Surrogate-model predictions

theta-Al2O3, P–Hf defect pair (P_Al–Hf_Al) / estimated HSE06 / pairing energy (Hf_Al⁺¹ + P_Al⁰ → (Hf_Al-P_Al)⁺¹, positive means attraction): 0.75 eV
o-HfO2 (Pca21), Ti–P defect pair (Ti_Hf–P_Hf) / surrogate HSE06 / pairing energy (P_Hf⁻³ + Ti_Hf⁻¹ → (P_Hf-Ti_Hf)⁻⁴, positive means attraction): 0.02 eV
2H-MoS2 (P63/mmc), P on S's site next to interstitial Li / estimated HSE06 / pairing energy (EF = Ev + Eg/2, positive means attraction): 0.58 eV
rutile SnO2, Na–Sc defect pair (Na_i–Sc_Sn) / estimated HSE06 / pairing energy (Sc_Sn⁻¹ + Na_i⁺¹ → (Sc_Sn-Na_i)⁰, positive means attraction): 0.68 eV
sinoite (Si2N2O), N–Be defect pair (N_O–Be_Si) / ML-estimated HSE06 / pairing energy (Be_Si⁺¹ + N_O⁺¹ → (Be_Si-N_O)⁺², positive means attraction): 3 eV
wurtzite GaN (P63mc), Na on Ga's site next to interstitial Mn / ML-predicted HSE06 / pairing energy (neutral pair from neutral constituents, positive means attraction): 5.16 eV
ZnO, N–Ge defect pair (N_i–Ge_Zn) / ML-predicted HSE06 / pairing energy (neutral pair from neutral constituents, positive means attraction): 2.14 eV
α-quartz SiO2 (P3221), interstitial Fe next to interstitial O / ML-predicted HSE06 / pairing energy (neutral pair from neutral constituents, positive means attraction): 3.37 eV
AlAs, O–K defect pair (O_i–K_Al) / estimated HSE06 / pairing energy (n-type limit, EF = Ec, positive means attraction): 0.31 eV
Ge, Te–S defect pair (Te_Ge–S_Ge) / ML-estimated HSE06 / pairing energy (S_Ge⁰ + Te_Ge⁺² + 2 e⁻ → (S_Ge-Te_Ge)⁰, positive means attraction): 1.67 eV
monoclinic Ga2O3, W–Nb defect pair (W_Ga–Nb_Ga) / estimated HSE06 / pairing energy (Nb_Ga⁺¹ + W_Ga⁺¹ → (Nb_Ga-W_Ga)⁺², positive means attraction): -0.25 eV
ZrHfO4 (Pc), Sr–Ge defect pair (Sr_Zr–Ge_Zr), ordered alloy phase / ML-predicted HSE06 / pairing energy (neutral pair from neutral constituents, positive means attraction): 1.06 eV
AlN, Lu–C defect pair (Lu_Al–C_N) / ML-predicted HSE06 / pairing energy (C_N⁻¹ + Lu_Al⁰ → (C_N-Lu_Al)⁻¹, positive means attraction): -0.12 eV
4H-SiC (P63mc), Be–Al defect pair (Be_Si–Al_C) / surrogate HSE06 / pairing energy (neutral pair from neutral constituents, positive means attraction): 3.19 eV
zinc-blende SiGe, Pt–Ga defect pair (Pt_Ge–Ga_Si), ordered alloy phase / ML-predicted HSE06 / pairing energy (Ga_Si⁻¹ + Pt_Ge⁺¹ → (Ga_Si-Pt_Ge)⁰, positive means attraction): 0.64 eV
zinc-blende InP (F-43m), La on In's site next to Re on In's site / estimated HSE06 / pairing energy (p-type limit, EF = Ev, positive means attraction): 0.15 eV
monoclinic ZrO2 (P21/c), C on O's site next to interstitial Co / ML-predicted HSE06 / pairing energy (C_O⁻¹ + Co_i⁺¹ → (C_O-Co_i)⁰, positive means attraction): 1.83 eV
Si, Cu–Cr defect pair (Cu_i–Cr_i) / ML-HSE06 / pairing energy (Cr_i⁺¹ + Cu_i⁰ → (Cr_i-Cu_i)⁺¹, positive means attraction): 0.58 eV
hafnon (HfSiO4), Na–Sr defect pair (Na_i–Sr_Si) / surrogate HSE06 / pairing energy (n-type limit, EF = Ec, positive means attraction): -0.12 eV
hexagonal BN, Cu–F defect pair (Cu_i–F_N) / surrogate HSE06 / pairing energy (p-type limit, EF = Ev, positive means attraction): -2.77 eV
A-type La2O3, Re–In defect pair (Re_La–In_La) / ML-predicted HSE06 / pairing energy (In_La⁻² + Re_La⁻¹ → (In_La-Re_La)⁻³, positive means attraction): 0.35 eV
GaAs, vacancy–La defect pair (V_Ga–La_Ga) / ML-predicted HSE06 / pairing energy (neutral pair from neutral constituents, positive means attraction): 0.66 eV
zircon (ZrSiO4), Ti–Ti defect pair (Ti_Zr–Ti_Zr) / estimated HSE06 / pairing energy (Ti_Zr⁻¹ + Ti_Zr⁻¹ → (Ti_Zr-Ti_Zr)⁻², positive means attraction): -0.15 eV